{"compound": "a-Ta₀.₅₂Si₀.₃₆Nb₀.₁₂Ox", "method": "ML-r2SCAN+rVV10", "remark": "a learned potential made the glass", "ρ [g/cm3]": 5.2}
{"compound": "amorphous SiO₂/HfO₂ with a mixed-oxide dipole layer (50% Al, 50% In)", "method": "ML-r2SCAN", "remark": "a learned potential made the glass; this method failed a lab check; the HfO2 is largely crystalline", "threshold voltage shift [V]": -0.01}
{"compound": "Ta₂Ni₂₁B₆", "space_group": "Fm3̄m", "method": "ML-r2SCAN", "remark": "without LO-TO splitting", "highest Γ-point phonon frequency [cm^-1]": 569}
{"compound": "Sr₃TiO₅", "space_group": "Pc", "method": "ML-r2SCAN+rVV10", "predicted energy gap [eV]": 3.5}